## In2Cd6Se3S6 [P6_3/mmc, no. 194]
ML-r2SCANh results
E_form: -0.76 eV atom⁻¹

## YBaSiSbO7 [P-3, no. 147]
ML-r2SCAN meta-GGA results
E_form: -2.86 eV atom⁻¹

## CaNbF8 [P21/c]
ML-r2SCAN+rVV10 results
E_form: -3.32 eV atom⁻¹

## PbAg2S3 [Cc, no. 9]
ML-r2SCAN meta-GGA results
E_form: -0.15 eV atom⁻¹

## Ba3Zn2O5 [Fmm2]
ML-r2SCAN meta-GGA results
E_form: -2.31 eV atom⁻¹

## Ag3Cu2Pd3 [Immm, no. 71]
ML-r2SCAN meta-GGA results
E_form: -0.06 eV atom⁻¹

## Y3Rh2Si4 [C2/m]
ML-r2SCAN meta-GGA results
E_form: -1.02 eV atom⁻¹

## Al8Zr3Ca [P3m1, no. 156]
ML-r2SCAN meta-GGA results
E_form: -0.50 eV atom⁻¹